Provenance: each value below was estimated by a machine-learned model emulating the named method, and none was calculated or measured. Some random noise has been added.

The value we adopt for the ML-r2SCAN dopant segregation energy of an interstitial chlorine atom at the junction of Rh2Si and Si(111) (remark: an idealized interface) is about -2.0 eV.
ML-HSE06 | substitutional tin on the Mo site in the first coordination shell of fluorine occupying one Se site in monolayer MoSe2 (remark: all defects neutral) | binding energy | about 2.04 eV
If you need the segregation energy (best interface site versus semiconductor bulk, negative values favour pile-up) for gallium substituting for Si at the PtIn2/Si(111) interface (remark: an idealized interface), ML-r2SCAN gives -0.51 eV.
We report the ML-HSE06 binding energy (positive if they attract) (between neutral defects) for a nearest-neighbor Pd<sub>i</sub>–Se<sub>O</sub> pair in ordered Hf<sub>0.5</sub>Zr<sub>0.5</sub>O<sub>2</sub> (#7, an ordered alloy) as about 0.6 eV.
The ML-HSE06 data give the interstitial binding energy (relative to the existing neutral cluster and a distant neutral interstitial, positive if bound) for the Ni_i defect trapped by a cluster of three Be substituted next to a vacancy in Ge as 1.8 eV.
Method: ML-r2SCAN; property: segregation energy (final minus initial energy as the dopant leaves the semiconductor interior for the best interface site); structure: ZrSi (FeB type) on Ge(110) with the Ga_Ge substitutional defect at the interface (remark: an idealized interface); value: -0.6 eV.
What does ML-HSE06 give for the binding energy (isolated defects minus complex) for neutral defects of the F_As-Au_Al complex in AlAs? 2.6 eV.
For the binding energy E$_{b}$ (energy cost of separating the pair) for neutral pair from neutral constituents for In on Ge's site next to interstitial W in diamond-cubic Ge (Fd-3m), the ML-HSE06 value is 0.8 eV.
Going by ML-HSE06, the pair binding energy (neutral pair from neutral constituents, energy released on pairing) for interstitial Ag next to interstitial Zn in α-quartz SiO2 (P3221) should be 0.2 eV.
With ML-r2SCAN, the work of separation (relaxed separated slabs minus the joined interface, per unit area, with the impurity on its preferred side) for an interface holding an amount of fluorine equivalent to 3/4 ML between Cr(110) and Ta2C(01-12) (anti-CdI2 structure) (remark: not checked against measurements) is about 0.90 J m-2.
System: K(110) bonded to B-terminated Ta2B(001) (CuAl2 structure) with chlorine at a coverage of 2.29 ML in between (remark: this method has passed no lab check, and failed one on pairs that react); functional: ML-r2SCAN+rVV10; relaxed work of adhesion: 0.39 J m-2.
In ML-HSE06, the pair binding energy for neutral pair from neutral constituents (positive means attraction) associated with the complex formed by Cr at the Si position and Zn at the Si position (CrSi–ZnSi) in zinc blende Si0.5Ge0.5 (alloy in an ordered configuration) is 0.39 eV.
Method: ML-HSE06; property: E_bind (neutral defects, positive if bound); structure: interstitial vanadium paired with interstitial Mn in Ge; value: 2.5 eV.
What does ML-HSE06 give for the E_bind (neutral defects, positive = bound) of a Ga–Bi defect pair (Ga_Si–Bi_Si) in zincblende Si₀.₅Ge₀.₅ (ordered alloy)? 1.3 eV.
For a defect pair of rhenium on the gallium site and hydrogen on the antimony site ($\mathrm{Re_{Ga}}$–$\mathrm{H_{Sb}}$) in zinc-blende GaSb, the ML-HSE06 binding energy (neutral pair from neutral constituents, positive means attraction) is 1.9 eV.
Going by ML-HSE06, the pair binding energy for neutral pair from neutral constituents (positive = bound) for the O interstitial complexed with a Bi-on-Cd substitution in CdTe (cadmium telluride) should be 1.79 eV.
